Learned estimates of DFT results for known or invented materials (not calculations).

Tl12SiSn2Te8Se4 (space group C2/c), absolute temperature 300 K
functional: ML-r²SCAN
isotopically pure lattice thermal conductivity: 0.24 W/(m K)